Properties predicted by machine learning for materials that may not exist

When Pnma Na2S5(110) on P-43m Cu3NbSe4(110) is calculated with ML-r²SCAN+rVV10 with HSE06 band edges, the valence band step from Cu₃NbSe₄ to Na₂S₅ is -0.56 eV.
When AlInP₂(100) [zincblende (110)] on a CaO(100) substrate is calculated with ML-r²SCAN+rVV10 with HSE06 band edges, the valence band step from CaO to AlInP₂ is 1.93 eV.
We ran ML-r²SCAN+rVV10 with HSE06 band edges on CaF₂(110) on a cubic C(100) substrate, lattice match 2 and found that its valence band step from C to CaF₂ is -2.54 eV.
When CeO₂(111) on an Au₂O₃(100) substrate is calculated with ML-r²SCAN+rVV10 with HSE06 band edges, the valence band step from Au₂O₃ to CeO₂ is -0.68 eV.
When AlSb(110) on a TbN(100) substrate is calculated with ML-r²SCAN+rVV10 with HSE06 band edges (remark: 4f levels left out), the valence band step from TbN to AlSb is 0.74 eV.
When Ba₃V₂O₈(0001) on a Si(111) substrate is calculated with ML-r²SCAN+rVV10 with HSE06 band edges, the valence band step from Si to Ba₃V₂O₈ is -0.89 eV.
When trigonal La₂O₃(0001) on a MgGeP₂(001) substrate is calculated with ML-r²SCAN+rVV10 with HSE06 band edges, the valence band step from MgGeP₂ to La₂O₃ is -2.22 eV.
When BaTe(100) on a Ge(110) substrate, lattice match 2 is calculated with ML-r²SCAN+rVV10 with HSE06 band edges, the valence band step from Ge to BaTe is -1.32 eV.
We ran ML-r²SCAN+rVV10 with HSE06 band edges on AgInS₂(101) on a Ca₂PI(0001) substrate and found that its valence band step from Ca₂PI to AgInS₂ is -0.54 eV.
We ran ML-r²SCAN+rVV10 with HSE06 band edges on KI(110) on an YAlO₃(100) substrate and found that its valence band step from YAlO₃ to KI is 1.32 eV.
We ran ML-r²SCAN+rVV10 with HSE06 band edges on HfS₂(0001) on a WSe₂(0001) substrate, lattice match 2 and found that its valence band step from WSe₂ to HfS₂ is -1.50 eV.
We ran ML-r²SCAN+rVV10 with HSE06 band edges on HfSiO₄(100) on a HfS₃(001) substrate and found that its valence band step from HfS₃ to HfSiO₄ is -2.32 eV.
We ran ML-r²SCAN+rVV10 with HSE06 band edges on SrH₂(011) on a t-ZrO₂(101) substrate and found that its valence band step from ZrO₂ to SrH₂ is 1.55 eV.
When NaMgF₃(001) on a ZnSe(110) substrate is calculated with ML-r²SCAN+rVV10 with HSE06 band edges, the valence band step from ZnSe to NaMgF₃ is -5.23 eV.
When Fm-3m MgO(100) on F-43m TiCoSb(110), fit 2 is calculated with ML-r²SCAN+rVV10 with HSE06 band edges, the valence band step from TiCoSb to MgO is -3.17 eV.
When PbTe(100) on a rhombohedral Al₂O₃(011̄2) substrate, lattice match 2 is calculated with ML-r²SCAN+rVV10 with HSE06 band edges, the valence band step from Al₂O₃ to PbTe is 3.42 eV.
When AgCl(100) on a ScN(100) substrate, lattice match 2 is calculated with ML-r²SCAN+rVV10 with HSE06 band edges, the valence band step from ScN to AgCl is -1.18 eV.
When P63/mmc K3Sb(0001) on Fd-3m Si(110), fit 3 is calculated with ML-r²SCAN+rVV10 with HSE06 band edges, the valence band step from Si to K₃Sb is 0.04 eV.
We ran ML-r²SCAN+rVV10 with HSE06 band edges on CuInTe₂(110) on a SiC(110) (F4̄3m) substrate and found that its valence band step from SiC to CuInTe₂ is 1.18 eV.
When Pnma CaZrO3(100) on R-3m Sb2Te3(0001) is calculated with ML-r²SCAN+rVV10 with HSE06 band edges, the valence band step from Sb₂Te₃ to CaZrO₃ is -2.59 eV.
When SrHCl(001) on a MgSc₂S₄(110) substrate is calculated with ML-r²SCAN+rVV10 with HSE06 band edges, the valence band step from MgSc₂S₄ to SrHCl is -0.37 eV.
We ran ML-r²SCAN+rVV10 with HSE06 band edges on rhombohedral Al₂O₃(0001) on a K₂HgO₂(101) substrate and found that its valence band step from K₂HgO₂ to Al₂O₃ is -0.54 eV.
We ran ML-r²SCAN+rVV10 with HSE06 band edges on YOF(0001) on a RbO(011) substrate, lattice match 2 and found that its valence band step from RbO to YOF is -4.58 eV.
We ran ML-r²SCAN+rVV10 with HSE06 band edges on P-3m1 Sm2O2S(01-11) on Pnnm FeP2(010) (remark: 4f levels left out) and found that its valence band step from FeP₂ to Sm₂O₂S is -0.92 eV.
When Fm-3m SrS(100) on P63mc CdS(11-20) is calculated with ML-r²SCAN+rVV10 with HSE06 band edges, the valence band step from CdS to SrS is -0.11 eV.
When AlGaN₂(100) [wurtzite (11-20)] on a BaMg₂As₂(0001) substrate is calculated with ML-r²SCAN+rVV10 with HSE06 band edges, the valence band step from BaMg₂As₂ to AlGaN₂ is -1.32 eV.
We ran ML-r²SCAN+rVV10 with HSE06 band edges on Fm-3m MgS(100) on P42/mnm SiO2(100) and found that its valence band step from SiO₂ to MgS is 3.78 eV.
When KBr(100) on a KBr(110) substrate is calculated with ML-r²SCAN+rVV10 with HSE06 band edges, the valence band step from the substrate to the film is 0.00 eV.
We ran ML-r²SCAN+rVV10 with HSE06 band edges on CaTe(100) on a BaZrO₃(100) substrate and found that its valence band step from BaZrO₃ to CaTe is 3.20 eV.
When SrZn₂P₂(101̄1) on a Ba₂ZrO₄(001) substrate is calculated with ML-r²SCAN+rVV10 with HSE06 band edges, the valence band step from Ba₂ZrO₄ to SrZn₂P₂ is 3.06 eV.
When PbS(110) on a rhombohedral Al₂O₃(0001) substrate is calculated with ML-r²SCAN+rVV10 with HSE06 band edges, the valence band step from Al₂O₃ to PbS is 3.04 eV.
We ran ML-r²SCAN+rVV10 with HSE06 band edges on Mg₂Sn(111) on a ScAlN₂(100) [wurtzite (11-20)] substrate and found that its valence band step from ScAlN₂ to Mg₂Sn is 2.37 eV.